# Values estimated by a neural network for known or invented materials (not calculations)

[ML-HSE06] YAlSe2Cl2 (P2/c, #13): predicted bandgap = 3.67 eV
[ML-r²SCAN] a-SiO2/AcO_x/a-HfO2 (3.6×10¹⁴ Ac atoms/cm² in the interlayer) (remark: a learned potential made the glass; this method failed a lab check; the HfO2 is largely crystalline): threshold voltage shift = -0.599 V
[ML-HSE06+D3] sodium selenide (P-3m1, #164): E_form = -1.16 eV per atom
[an ML model of a dielectric-dependent hybrid + SOC] β-(In0.25Ga0.75)2O3/β-AlGaO3 heterojunction on a (010) β-AlGaO3 substrate (remark: this method failed a lab check): valence-band edge of β-In0.5Ga1.5O3 above that of β-AlGaO3 = 0.13 eV
[ML-r²SCAN] TiHfC (P-62m, #189): predicted bandgap = 0.00 eV
[ML-HSE06] C13H14N4O5 (P-1, #2): predicted bandgap = 2.92 eV
[ML-r²SCAN] Li3NbO3 (P21/c, #14): effective mass (holes) = 1.22 m0
[ML-r²SCAN] Pd8GaSb2 (Immm, #71): bulk elastic modulus = 150 GPa